Estimates for ideal, clean interfaces

{"compound": "PaN(100)/Ta2Ni(110)", "method": "ML-predicted r2SCAN+rVV10", "work of separation [J/m²]": 3.53}
{"compound": "Pd(110)/ThCl4(100)", "method": "ML-predicted r2SCAN+rVV10", "remark": "this method failed a lab check: work of separation", "work of separation [J/m²]": 0.76}
{"compound": "TiAl3(112)/Nb5Te4(110)", "method": "ML-predicted r2SCAN+rVV10", "work of separation [J/m²]": 1.54}
{"compound": "TbTe(100)/Pd(100)", "method": "ML-predicted r2SCAN+rVV10", "work of separation [J/m²]": 2.91}